Au6PtMg5(011) (space group Immm)
functional: ML-DFT (r2SCAN)
workfunction: 4.2 eV